Surrogate-model predictions

| compound | functional | remark | result |
|---|---|---|---|
| Fm-3m Co(110)/Pca21 ZrO2(100) | surrogate r2SCAN+rVV10 | this method failed a lab check: work of separation | work per unit area to separate the interface into two free surfaces 1.6 J/m² |
| P63/mmc NbSe2(0001) on I4/mmm Cs2HgO2(001) | surrogate r2SCAN+rVV10 | this method failed a lab check: work of separation | work per unit area to separate the interface into two free surfaces 0.4 J/m² |
| F-43m GaP(110)/Fm-3m K2O(110) | surrogate r2SCAN+rVV10 | - | work per unit area to separate the interface into two free surfaces 1.1 J/m² |
| Cmcm YGe3(010)/Fm-3m Co2FeAl(110) | surrogate r2SCAN+rVV10 | - | work per unit area to separate the interface into two free surfaces 3.6 J/m² |
| Cmcm NbB(010)/F-43m CdTe(110) | surrogate r2SCAN+rVV10 | this method failed a lab check: work of separation | work per unit area to separate the interface into two free surfaces 2.1 J/m² |
| Fm-3m Au(100) on Fd-3m TiW(100) [bcc (100)] | surrogate r2SCAN+rVV10 | - | work per unit area to separate the interface into two free surfaces 3.9 J/m² |
| P4/mmm MnPd(001)/Fm-3m HfN(100) | surrogate r2SCAN+rVV10 | - | work per unit area to separate the interface into two free surfaces 2.7 J/m² |
| Pm-3m BaNbO3(100)/P-43m Cu3VSe4(100) | surrogate r2SCAN+rVV10 | this method failed a lab check: work of separation | work per unit area to separate the interface into two free surfaces 1.5 J/m² |
| Im-3m Nb(110) on P63/mmc V2GaC(0001) | surrogate r2SCAN+rVV10 | - | work per unit area to separate the interface into two free surfaces 5 J/m² |
| R-3m Bi(01-12)/C2/c YNbO4(010) | surrogate r2SCAN+rVV10 | this method failed a lab check: work of separation | work per unit area to separate the interface into two free surfaces 0.3 J/m² |
| I4/mcm CuAl2(110) on Fm-3m CdO(100) | surrogate r2SCAN+rVV10 | this method failed a lab check: work of separation | work per unit area to separate the interface into two free surfaces 1.8 J/m² |
| I4/mcm Ta2Si(101)/Ibam Ba2ZnAs2(110) | surrogate r2SCAN+rVV10 | this method failed a lab check: work of separation | work per unit area to separate the interface into two free surfaces 1.4 J/m² |
| P6/mmm FeSn(0001)/P63/mmc Os(10-10) | surrogate r2SCAN+rVV10 | - | work per unit area to separate the interface into two free surfaces 5 J/m² |
| Pm-3m SrHg(100)/Cmcm YSi(111) | surrogate r2SCAN+rVV10 | - | work per unit area to separate the interface into two free surfaces 1.5 J/m² |
| Na(110)/VSi2(0001) | surrogate r2SCAN+rVV10 | this method has passed no lab check, and failed one on pairs that react | reversible work per unit area to separate the interface into two free surfaces 1.1 J/m² |
| R-3m Sr2NI(0001) on P63/mmc MoSe2(0001) | surrogate r2SCAN+rVV10 | - | work per unit area to separate the interface into two free surfaces 0.2 J/m² |
| P-3m1 SiTe2(01-11)/P3121 Te(10-10) | surrogate r2SCAN+rVV10 | this method failed a lab check: work of separation | work per unit area to separate the interface into two free surfaces 0.2 J/m² |
| P63/mmc Ti2GaN(10-11)/Pmc21 AlGaN2(010) [wurtzite (10-10)] | surrogate r2SCAN+rVV10 | this method failed a lab check: work of separation | work per unit area to separate the interface into two free surfaces 2.2 J/m² |
| P4mm PbTiO3(100)/I-42d ZnSnAs2(110) | surrogate r2SCAN+rVV10 | - | work per unit area to separate the interface into two free surfaces 0.7 J/m² |
| Cmcm TaB(010) on Fd-3m TiW(111) [bcc (111)] | surrogate r2SCAN+rVV10 | - | work per unit area to separate the interface into two free surfaces 5.3 J/m² |
| Cmcm NiB(010) on P63mc MoN(10-10) | surrogate r2SCAN+rVV10 | - | work per unit area to separate the interface into two free surfaces 3 J/m² |
| P63/mmc SrIn2P2(0001)/Fm-3m Na2Se(111) | surrogate r2SCAN+rVV10 | - | work per unit area to separate the interface into two free surfaces 0.4 J/m² |
| Zn(0001) on Mo2B(101) (CuAl2 structure) | surrogate r2SCAN+rVV10 | this method has passed no lab check, and failed one on pairs that react | reversible work per unit area to separate the interface into two free surfaces 3.1 J/m² |
| I4/mmm La2BiO2(103)/Pm-3m LaZn(100) | surrogate r2SCAN+rVV10 | - | work per unit area to separate the interface into two free surfaces 1.5 J/m² |
| Pm-3m Sc3InN(110)/F-43m BeSe(110) | surrogate r2SCAN+rVV10 | this method failed a lab check: work of separation | work per unit area to separate the interface into two free surfaces 1.1 J/m² |
| Pm-3m CoAl(110)/Pm-3m NbRh3(100) | surrogate r2SCAN+rVV10 | - | work per unit area to separate the interface into two free surfaces 4.7 J/m² |
| P21/m ZrTe3(001) on I4/mmm Pt2Si(100) | surrogate r2SCAN+rVV10 | - | work per unit area to separate the interface into two free surfaces 1.4 J/m² |
| Fm-3m Ag(100)/Fm-3m VH2(111) | surrogate r2SCAN+rVV10 | - | work per unit area to separate the interface into two free surfaces 1.6 J/m² |
| Pm-3m CuAu3(111)/P63/mmc CuS(0001) | surrogate r2SCAN+rVV10 | - | work per unit area to separate the interface into two free surfaces 1.5 J/m² |
| Im-3m Cs(100)/I4/mcm CsN3(112) | surrogate r2SCAN+rVV10 | this method failed a lab check: work of separation | work per unit area to separate the interface into two free surfaces 0.4 J/m² |
| I4mm Pb2ZrTiO6(110) [perovskite (100)] on R-3m RbErO2(0001) | surrogate r2SCAN+rVV10 | - | work per unit area to separate the interface into two free surfaces 0.4 J/m² |
| Im-3m W(110)/Cmcm Pd3Te2(010) | surrogate r2SCAN+rVV10 | - | work per unit area to separate the interface into two free surfaces 3.2 J/m² |